Learned estimates of DFT results (not calculations)

Q: What does ML-r2SCAN+rVV10 with HSE06 band edges give for a Nb_Ti center in barium titanium sulfide (Ba2TiS4) (P21/m) (remark: further charges may be stable)?
A: The ε(1+/0) − Ev is 2.53 eV.

Q: What does ML-r2SCAN with HSE06 band edges give for a C_N center in Sr7GeN6 (Pbcn) (remark: further charges may be stable)?
A: The ε(1+/0) − Ev is 0.75 eV.

Q: What does ML-DD-RSH-CAM give for Al on Mg's site in Cu2Mg7S8 (P-3m1) (remark: further charges may be stable)?
A: The ε(1+/0) − Ev is 3.41 eV.

Task: estimate the ML-r2SCAN with HSE06 band edges result for a v_O center in strontium tantalum oxide (Sr5Ta2O10) (P21) (remark: further charges may be stable).
Answer: ε(1+/0) − Ev 4.22 eV